- GeRhSr<sub>4</sub> (C2/c): ML-r2SCAN meta-GGA solar-weighted absorptance of an optically thick sample 52.7 %
- Rb2Y3Tl4Ga3Cl18 (R-3): ML-r2SCAN+SOC r2SCAN band gap with spin-orbit coupling 3.65 eV
- IrLa<sub>12</sub>RhSe<sub>10</sub> (I4mm): ML-r2SCAN+rVV10 universal anisotropy factor A<sub>U</sub> 0.82
- CuGa<sub>2</sub>NiSc<sub>4</sub> (R-3m): ML-r2SCAN meta-GGA resistivity–mean free path product along the worst axis 15.9 ×10⁻¹⁶ Ω m²
- C<sub>3</sub>LaNa<sub>3</sub>O<sub>9</sub> (Ama2): ML-r2SCAN shifted to the HSE06 gap direct optical absorption coefficient α at λ = 589 nm 0.0 per μm
- Ni3SrO (Pm-3m): ML-r2SCAN meta-GGA average sound velocity 3.19 km/s
- B4In2S9 (P-3c1): ML-r2SCAN meta-GGA vibrational Helmholtz free energy at 600 K -72 meV/atom
- CuF<sub>4</sub>Sr (Cmc2<sub>1</sub>): ML-r2SCAN meta-GGA max. phonon frequency 563 cm⁻¹